A fitted model's guesses for real and hypothetical materials

a film of ZnIn2Se4 (100) on Si (111), lattice match 4 was studied in ML-r2SCAN+rVV10 with HSE06 band edges, where its valence-band edge of ZnIn2Se4 above that of Si equals -0.7 eV.
a film of Ba4Sb2O (101) on trigonal SiO2 (01-11) was studied in ML-r2SCAN+rVV10 with HSE06 band edges, where its valence-band edge of Ba4Sb2O above that of SiO2 equals 5.3 eV.
Within ML-r2SCAN+rVV10 with HSE06 band edges, Fm-3m NaCl(100) on I-42d CuBS2(101) is found to have a valence-band edge of NaCl above that of CuBS2 of -3.1 eV.
a film of NaF (100) on CaCl2 (110), lattice match 2 was studied in ML-r2SCAN+rVV10 with HSE06 band edges, where its valence-band edge of NaF above that of CaCl2 equals -0.5 eV.
a film of La2O2Te (103) on MgB4 (100) was studied in ML-r2SCAN+rVV10 with HSE06 band edges, where its valence-band edge of La2O2Te above that of MgB4 equals -1.7 eV.
Within ML-r2SCAN+rVV10 with HSE06 band edges, R-3c InF3(01-12) on R-3 ZnPtF6(01-12) is found to have a valence-band edge of InF3 above that of ZnPtF6 of -1.9 eV.
Within ML-r2SCAN+rVV10 with HSE06 band edges, R-3m BaTiF6(10-10) on P42/mnm GeO2(100) is found to have a valence-band edge of BaTiF6 above that of GeO2 of -2.3 eV.
Within ML-r2SCAN+rVV10 with HSE06 band edges, a film of CaWO4 (112) on YCuO2 (11-20) is found to have a valence-band edge of CaWO4 above that of YCuO2 of -2.5 eV.
Within ML-r2SCAN+rVV10 with HSE06 band edges, Pnma GeSe(001) on I-42m Cu2ZnSiTe4(110) is found to have a valence-band edge of GeSe above that of Cu2ZnSiTe4 of 0.0 eV.
a film of ZrS2 (0001) on SiO2 (100) (I-42d), lattice match 2 was studied in ML-r2SCAN+rVV10 with HSE06 band edges, where its valence-band edge of ZrS2 above that of SiO2 equals 3.6 eV.
Within ML-r2SCAN+rVV10 with HSE06 band edges, a film of InAs (110) on Zn2SnO4 (001) [spinel (100)] is found to have a valence-band edge of InAs above that of Zn2SnO4 of 2.0 eV.
Within ML-r2SCAN+rVV10 with HSE06 band edges, Fm-3m CdF2(111) on Ibam SiSe2(010) is found to have a valence-band edge of CdF2 above that of SiSe2 of -3.0 eV.
a film of CdCl2 (0001) on Si (110) was studied in ML-r2SCAN+rVV10 with HSE06 band edges, where its valence-band edge of CdCl2 above that of Si equals -3.5 eV.
a film of RbCl (110) on RbNdS2 (10-14) was studied in ML-r2SCAN+rVV10 with HSE06 band edges (remark: 4f levels left out), where its valence-band edge of RbCl above that of RbNdS2 equals -2.3 eV.
a film of MgCl2 (0001) on Si2N2O (110) was studied in ML-r2SCAN+rVV10 with HSE06 band edges, where its valence-band edge of MgCl2 above that of Si2N2O equals -1.8 eV.
a film of AgScSe2 (10-12) on RbDyO2 (10-14) was studied in ML-r2SCAN+rVV10 with HSE06 band edges (remark: 4f levels left out), where its valence-band edge of AgScSe2 above that of RbDyO2 equals 1.9 eV.